Learned estimates of DFT results for materials that may not exist.

ML-r2SCAN meta-GGA run on VSn2/O-terminated diamond(001) stack finished: areal energy density of the interface = -2.52 J/m²
ML-r2SCAN meta-GGA run on YAs on AlN(000-1) finished: areal energy density of the interface = 2.12 J/m²
ML-r2SCAN meta-GGA run on ZrNi/SiGe(110) stack finished: areal energy density of the interface = -0.17 J/m²
ML-r2SCAN meta-GGA run on LaSi/InAs(001) stack finished: areal energy density of the interface = -0.82 J/m²
ML-r2SCAN meta-GGA run on Pt3Sn/β-Ga2O3(-201) stack finished: areal energy density of the interface = 1.33 J/m²
ML-r2SCAN meta-GGA run on AuGa on AlGaN2(10-10) finished: areal energy density of the interface = 1.35 J/m²
ML-r2SCAN meta-GGA run on Nb6C5 on CdTe(001) finished: areal energy density of the interface = 1.22 J/m²
ML-r2SCAN meta-GGA run on Ag3Sn/InAlAs2(001) stack finished: areal energy density of the interface = 0.63 J/m²
ML-r2SCAN meta-GGA run on Pd on AlN(0001) finished: areal energy density of the interface = 1.65 J/m²
ML-r2SCAN meta-GGA run on Sc/CdTe(110) stack finished: areal energy density of the interface = -1.24 J/m²
ML-r2SCAN meta-GGA run on LaCu2/InAlAs2(110) stack finished: areal energy density of the interface = -1.05 J/m²
ML-r2SCAN meta-GGA run on ScPd2Ga/Cd2SeTe(110) stack finished: areal energy density of the interface = 0.09 J/m²
ML-r2SCAN meta-GGA run on YAs/CdTe(110) stack finished: areal energy density of the interface = 0.12 J/m²
ML-r2SCAN meta-GGA run on La3Sn7/3C-SiC(110) stack finished: areal energy density of the interface = 1.99 J/m²
ML-r2SCAN meta-GGA run on YGa6/GaSb(001) stack finished: areal energy density of the interface = 0.18 J/m²
ML-r2SCAN meta-GGA run on TiCu2Al/GaN(0001) stack finished: areal energy density of the interface = 0.92 J/m²
ML-r2SCAN meta-GGA run on Ni3Sn4 on GaP(001) finished: areal energy density of the interface = 0.95 J/m²
ML-r2SCAN meta-GGA run on CuAl/AlAs(110) stack finished: areal energy density of the interface = 1.23 J/m²
ML-r2SCAN meta-GGA run on TiPt8 on GaSb(001) finished: areal energy density of the interface = -0.21 J/m²
ML-r2SCAN meta-GGA run on Y2C on InAlP2(110) finished: areal energy density of the interface = -1.47 J/m²
ML-r2SCAN meta-GGA run on NiSi/AlSb(110) stack finished: areal energy density of the interface = 1.05 J/m²
ML-r2SCAN meta-GGA run on Hf3Ge2/CdSe(10-10) stack finished: areal energy density of the interface = 0.07 J/m²
ML-r2SCAN meta-GGA run on Nb/CdS(000-1) stack finished: areal energy density of the interface = -0.63 J/m²
ML-r2SCAN meta-GGA run on TaIr on AlP(110) finished: areal energy density of the interface = 1.14 J/m²